Estimates from a network trained on simulations for possibly hypothetical materials:

RbAsP2O7 in C2 | ML-r2SCAN | I<sub>IR</sub> of the strongest band 2074 km/mol
ZnAlGeAs<sub>3</sub> in Cm | ML-r2SCAN+rVV10 and r2SCAN | I<sub>IR</sub> of the strongest band 248 km/mol
NaMoO<sub>2</sub>(PO<sub>4</sub>) in Fddd | ML-r2SCAN | I<sub>IR</sub> of the strongest band 1688 km/mol
BiCl<sub>3</sub> in R-3 | ML-r2SCAN+U+rVV10 and HSE06 | I<sub>IR</sub> of the strongest band 519 km/mol
Cs3Hf2Al4F23 in P21/m | ML-r2SCAN | I<sub>IR</sub> of the strongest band 1136 km/mol
LuWO<sub>4</sub>Br in P-1 | ML-r2SCAN | I<sub>IR</sub> of the strongest band 1329 km/mol
Fr<sub>7</sub>CsMn<sub>8</sub>F<sub>24</sub> in Pm-3m | ML-r2SCAN+U and HSE06 | I<sub>IR</sub> of the strongest band 3679 km/mol
MgP<sub>2</sub> in R3m | ML-r2SCAN+rVV10 and r2SCAN | I<sub>IR</sub> of the strongest band 248 km/mol
SnHAsO<sub>4</sub> in P2<sub>1</sub>/c | ML-r2SCAN+rVV10 and r2SCAN | I<sub>IR</sub> of the strongest band 1746 km/mol
CaFe<sub>2</sub>(V<sub>2</sub>S<sub>7</sub>)<sub>2</sub> in C2/c | ML-r2SCAN+U and HSE06 | I<sub>IR</sub> of the strongest band 1846 km/mol
O9P3Sm in C2221 | ML-r2SCAN | I<sub>IR</sub> of the strongest band 1667 km/mol
AuNbS<sub>2</sub> in R-3c | ML-r2SCAN+U and HSE06 | I<sub>IR</sub> of the strongest band 161 km/mol
DySCl in P2<sub>1</sub>/c | ML-r2SCAN | I<sub>IR</sub> of the strongest band 305 km/mol
RbScF<sub>4</sub> in Pbcm | ML-r2SCAN+U and HSE06 | I<sub>IR</sub> of the strongest band 439 km/mol
MgSiO3 in R-3 | ML-r2SCAN | I<sub>IR</sub> of the strongest band 1536 km/mol
Ba<sub>3</sub>Ge<sub>4</sub>P<sub>6</sub> in P4/n | ML-r2SCAN | I<sub>IR</sub> of the strongest band 1057 km/mol
BaAgCoF<sub>6</sub> in Cc | ML-r2SCAN | I<sub>IR</sub> of the strongest band 323 km/mol
Ca<sub>2</sub>Mo<sub>3</sub>O<sub>8</sub> in P-1 | ML-r2SCAN+U and HSE06 | I<sub>IR</sub> of the strongest band 2159 km/mol
Li<sub>3</sub>La<sub>2</sub>TlS<sub>3</sub>O<sub>2</sub> in Ibca | ML-r2SCAN | I<sub>IR</sub> of the strongest band 1355 km/mol
SnNi<sub>2</sub>PdO<sub>6</sub> in R3 | ML-r2SCAN+U and HSE06 | I<sub>IR</sub> of the strongest band 1822 km/mol
CuV<sub>2</sub>O<sub>12</sub> in P-1 | ML-r2SCAN+rVV10 and HSE06 | I<sub>IR</sub> of the strongest band 2777 km/mol
MnBeNb<sub>3</sub>Cd<sub>9</sub>Fe<sub>3</sub>O<sub>23</sub> in P1 | ML-r2SCAN+U and HSE06 | I<sub>IR</sub> of the strongest band 3563 km/mol
CuH<sub>10</sub>B<sub>10</sub>P<sub>2</sub>O<sub>2</sub>Pu in C2 | ML-r2SCAN+rVV10 and r2SCAN | I<sub>IR</sub> of the strongest band 1123 km/mol
GeSCO in P63mc | ML-r2SCAN | I<sub>IR</sub> of the strongest band 1108 km/mol